Machine-learning estimates for possibly hypothetical materials (not simulated directly).

Within ML-HSE06 with spin-orbit coupling where it matters, averaged at 300 K, over all directions, Hf2HoNaO6 (Imm2) is found to have an average hole effective mass (HSE06) of 1.90 mₑ.

Within ML-HSE06, SnLa2Ca5K2Se14 (Imm2) is found to have a high-frequency dielectric constant of 5.76.

Sn3Pt11Rh14 (C2/m) was studied in ML-r2SCAN, where its bulk modulus K equals 248 GPa.

CsCl(100) (Pm-3m) on a PbSe(100) (Fm-3m) substrate was studied in ML-r2SCAN+rVV10 (remark: this method failed a lab check), where its work per unit area to separate the interface into two free surfaces equals 0.31 J m⁻².

Within ML-r2SCAN, the (1 1 4) surface plane of AuPt7As2 (I4/mmm) is found to have an E_vac − EF of 5.29 eV.

Within ML-r2SCAN, byströmite (MgSb2O6) is found to have an effective hole mass of 1.74 mₑ.

Li3NdTe3 (R-3) was studied in ML-HSE06, where its high-frequency dielectric constant equals 5.85.

Within ML-r2SCAN, the (1 1 0) surface plane of YO2 (I41/a) (from the bulk band edges) is found to have an ionization potential (IP) of 5.11 eV.

Within ML-HSE06 with spin–orbit coupling, the Zn0.375Cd0.625S0.25Se0.75/Zn0.4375Mg0.5625Se heterojunction (substrate: InP(001)) (remark: this method failed a lab check) is found to have a conduction band offset Ec(Zn0.4375Mg0.5625Se) − Ec(Zn0.375Cd0.625S0.25Se0.75) of 0.77 eV.

The (1 0 1) surface plane of Y16LiSi31 (Fmm2) was studied in ML-RPBE, where its RPBE adsorption energy of O equals -1.57 eV.

Within ML-r2SCAN+rVV10, CsSnScBr6 (P1) is found to have an effective hole mass of 4.7 mₑ.

Within ML-r2SCAN, Cu on amorphous ZrO2 with 4.5 O/nm² between them (remark: a learned potential made the glass) is found to have a work per unit area to separate the interface without relaxation of 2.78 J m⁻².

Within ML-r2SCAN+rVV10, ZnGeAs2(110) (I-42d) on a PbSe(111) (Fm-3m) substrate (remark: this method failed a lab check) is found to have a work per unit area to separate the interface into two free surfaces of 0.33 J m⁻².

The (2 1 1) surface plane of cubic perovskite HfBaS3 was studied in ML-r2SCAN+rVV10, where its E_surf equals 0.83 J m⁻².

Te0.59Ge0.31As0.1 glass was studied in ML-r2SCAN+rVV10 (remark: a learned potential made the glass), where its density (d) equals 5.35 g/cm^3.

Within ML-r2SCAN, the (0 1 0) surface plane of Ti4SrO9 (Pmmn) is found to have an E_surf of 0.81 J m⁻².